Q: What does ML-r2SCAN+rVV10 give for Ba3Th4TeP4Se5 [P-1]?
A: The effective hole mass is 1.56 m₀.

Task: estimate the ML-r2SCAN+U result for MnSnMoO6 [P42nm].
Answer: effective hole mass 3.18 m₀